formula	symmetry	case	functional	remark	result
Be3Zn3Ga2S9	P3m1	-	ML-DD-r2SCANH with spin-orbit coupling	-	estimated bandgap energy 1.9 eV
amorphous Al0.7Ra0.3O0.82N0.35 on GaN	-	-	ML-r2SCAN with hybrid band edges	a learned potential made the glass; this method failed a lab check	conduction band lineup (Al0.7Ra0.3O0.82N0.35 measured from GaN) 1.4 eV
hafnium oxide–Sb3Ti interface, with 2 O/nm² at the interface	-	-	ML-r2SCAN meta-GGA	a learned potential made the glass; this method failed a lab check	Φ_m,eff 4.4 eV
monoclinic SrSi7N10	No. 7	Na substitutional on Sr, in the growth environment that most promotes this defect	ML-r2SCAN with HSE06 band edges	further charges may be stable	defect formation energy with E_F halfway between the VBM and CBM 0.6 eV
johannsenite (CaMnSi2O6)	-	-	ML-r2SCAN+U	-	average linear thermal expansion coefficient at room temperature 10 10⁻⁶/K
TiAl(101) on In2O3(01−12) (corundum structure)	-	-	ML-r2SCAN+rVV10	this method failed a lab check	ideal work of separation 3.1 J/m^2
orthorhombic Mn3Zn4BiO9	No. 33	-	ML-r2SCAN+U	-	E_f -1.7 eV per atom
CrPt3/aluminum phosphide (110) interface	-	-	ML-r2SCAN meta-GGA	-	interfacial energy 0.1 J/m^2
orthorhombic Ni6Cu5Mg	No. 71	-	ML-r2SCAN meta-GGA	-	plasma frequency 4.9 eV
cubic MgZn3S4	No. 215	(1 0 0) surface, from the bulk band edges	ML-r2SCAN+rVV10	-	ionization potential 6.1 eV
monoclinic Sc2MoO6	No. 14	vacancy-mediated Sc self-diffusion, ion charge: 3, path: the easiest	ML-r2SCAN on a learned potential's paths	-	activation barrier for hopping 1.8 eV
orthorhombic Sr3P4 (010)/monoclinic lanthanum disilicate (011) interface	-	-	ML-r2SCAN+rVV10 with HSE06 band edges	-	valence band lineup (Sr3P4 measured from La2Si2O7) 3.3 eV
Sr23Ni24VO72	P1	-	ML-r2SCAN+U	-	estimated bandgap energy 1.0 eV
Nd4Si3Te12	R3c	at 300 K	ML-r2SCAN meta-GGA	-	isotope-pure lattice thermal conductivity (LTC) 0.4 W/mK
alpha-tungsten	-	dilute Pd solute	ML-r2SCAN meta-GGA	-	solution energy relative to the elemental solute 1.5 eV
cubic scandium monoselenide (100) deposited on monoclinic Ag2SiS3 (001)	-	-	ML-r2SCAN+rVV10 with HSE06 band edges	this method failed a lab check	n-type SBH 0.3 eV
tetragonal strontium nickel molybdate	No. 87	Cl substitutional on O	ML-r2SCAN with HSE06 band edges	further charges may be stable	(+/0) level relative to the valence band maximum 2.8 eV
LiBaVS4	Pnma	-	ML-r2SCAN+rVV10	-	m_h 1.2 m_e
titanium disulfide/ML hafnium diselenide contact	-	-	ML-r2SCAN+rVV10 with HSE06 band edges	this method failed a lab check	n-type SBH 1.0 eV
amorphous Ge13Te59As28	-	-	ML-r2SCAN+rVV10	a learned potential made the glass	E_form 0.1 eV per atom
monoclinic Ca5Ta2O10	No. 4	-	ML-r2SCANh	without LO-TO splitting	highest Γ-point phonon frequency 841 cm^-1
amorphous Sn33La27Mg25Zn15 oxide	-	-	ML-r2SCAN+rVV10	a learned potential made the glass	E_form -2.5 eV per atom
alumina–largely disordered PtY interface, with 7 O/nm² at the interface	-	-	ML-r2SCAN meta-GGA	a learned potential made the glass; this method failed a lab check	Φ_m,eff 3.8 eV
Os(0001) on Si2N2O(110) (sinoite structure)	-	-	ML-r2SCAN+rVV10	this method failed a lab check	ideal work of separation 2.1 J/m^2
Ba3ZnIrO6	C2/c	-	ML-r2SCAN+U	-	estimated bandgap energy 0.4 eV
orthorhombic CuCo2	No. 69	-	ML-r2SCAN+rVV10	-	estimated bandgap energy 0.0 eV
TiCr2 on H-terminated diamond(111)	-	-	ML-r2SCAN meta-GGA	-	interfacial energy 1.6 J/m^2
orthorhombic MgBaO2	No. 59	-	ML-r2SCAN+U	-	shear modulus 44 GPa
monoclinic CrW2Al8	No. 12	-	ML-r2SCAN meta-GGA	-	shear modulus 104 GPa
cubic Hf15WPt16	No. 229	(3 2 1) surface	ML-RPBE	-	energy of hydrogen adsorption with the revised Perdew–Burke–Ernzerhof (RPBE) functional -0.7 eV
non-crystalline Mo65Si21B14	-	-	ML-r2SCAN meta-GGA	a learned potential made the glass; the modulus is about 15% above a fully relaxed glass's	E-modulus 215 GPa
As4Te75Se21 glass	-	-	ML-r2SCAN with HSE06's shift	a learned potential made the glass; this method failed a lab check	estimated Tauc gap energy E_T 0.6 eV